Estimates, from a fitted model

For each compound: ML-estimated band-gap energy [electronvolts]; ML-estimated compression modulus [GPa]
calcium barium titanium oxide (Ca₀.₇₅Ba₀.₂₅TiO₃), 3.37, 160
Ca₂Cu₂Bi₂S₃Cl₈, 1.76, 30
K2InNaBr6 (Fm-3m), 3.36, 17
ZnAs₀.₉₄Sb₀.₀₆, 0.90, 66
cesium gallium sulfide (Cs₅GaS₄), 3.32, 18
Ag₃NdAs₂S₈, 1.88, 37
Ge₀.₇Si₀.₃C, 2.68, 200
Ba₃K₂(SnS₄)₂, 2.85, 25
Al0.22In0.78P, 1.94, 74
AgPS₀.₀₆Se₃.₉₄Zn, 2.13, 39
rubidium strontium tantalum oxide (Rb₂SrTa₂O₇), 3.82, 90
Mg₃.₄₉Y₀.₀₁Sb₁.₆Bi₀.₄, 0.41, 41
K₂OsCl₅O, 1.67, 16
Rb2In3AgSe6, 1.71, 25
Cs₈Ce₂Br₁₈O₅₃, 3.31, 17
cesium aluminum chloride (Cs₂Al₂Cl₆), 4.61, 16
rubidium hafnium silver fluoride (RbHf₂Ag₃F₁₂), 5.02, 46
Mg₇GeP₂Sb₄, 0.89, 46
RbGaV₃HO₁₀, 2.66, 47
rubidium silver bismuth chloride (Rb₂AgBiCl₆), 2.67, 27
Cs₂F₆LiY, 10.36, 35
calcium lead sulfide (Ca₂PbS₄), 1.97, 47
Ge₀.₂Te₀.₄Pb₀.₈Se₀.₆, 0.34, 43
Se0.4O0.6, 3.82, 26